Estimated by a model fitted to DFT

Crystal, Method, Remark, W_sep [J/m^2]
TbMg(111) on CaMgC2O6(10-11), ML-predicted r2SCAN+rVV10, this method failed a lab check: work of separation, 1
ScPd3(100) on SrNb2O6(011), ML-predicted r2SCAN+rVV10, this method failed a lab check: work of separation, 1
I41/amd ThSiO4(100) on Immm LiC(101), ML-predicted r2SCAN+rVV10, -, 0.6
RuAl(110) on PbTi3O7(100), ML-predicted r2SCAN+rVV10, this method failed a lab check: work of separation, 1.1
Bi2O2Se(112) on BiI3(0001), ML-predicted r2SCAN+rVV10, -, 0.3
Ag(001)/NbN(001) interface, ML-predicted r2SCAN+rVV10, "this method has passed no lab check, and failed one on pairs that react", 1.5
P63/mmc Sr(0001) on P63mc ZnS(10-10), ML-predicted r2SCAN+rVV10, this method failed a lab check: work of separation, 1.3
P213 CoSi(111) on R-3 MgPSe3(0001), ML-predicted r2SCAN+rVV10, this method failed a lab check: work of separation, 1.7
Ta(110) on CdBr2(0001) [4H polytype], ML-predicted r2SCAN+rVV10, this method failed a lab check: work of separation, 0.7
Pt(111) on Co2AlSi2(0001), ML-predicted r2SCAN+rVV10, -, 4.4
Ir(111) on Ag2BaGeS4(001), ML-predicted r2SCAN+rVV10, this method failed a lab check: work of separation, 1.6
Ti2AlN(0001) on BiOCl(001), ML-predicted r2SCAN+rVV10, this method failed a lab check: work of separation, 1.8
Cu2SnTe3(010) on CaB2O4(001), ML-predicted r2SCAN+rVV10, this method failed a lab check: work of separation, 0.3
BaTe2(100) on Ba2PCl(10-14), ML-predicted r2SCAN+rVV10, -, 0.7
P4/mmm CuAu(110) on P6/mmm VB2(10-12), ML-predicted r2SCAN+rVV10, -, 3.3
PtSi(100) on Nb3B4(001), ML-predicted r2SCAN+rVV10, -, 4.1
KSmS2(10-14) on AuBr(001), ML-predicted r2SCAN+rVV10, -, 0.3
YPt2(100) on Sb2Te(0001), ML-predicted r2SCAN+rVV10, -, 1.7
Ti5Si4(101) on NaH(100), ML-predicted r2SCAN+rVV10, this method failed a lab check: work of separation, 0.9
Ta2Si(211) on LaPd3(111), ML-predicted r2SCAN+rVV10, -, 3
GaP(100) on cubic ZnS(110), ML-predicted r2SCAN+rVV10, -, 0.7
MgPd(110) on YPt2(110), ML-predicted r2SCAN+rVV10, -, 2.5
BaGeF6(10-10) on LuTaO4(010), ML-predicted r2SCAN+rVV10, -, 0.5
VNi3(001) on LaVO4(001), ML-predicted r2SCAN+rVV10, this method failed a lab check: work of separation, 2.2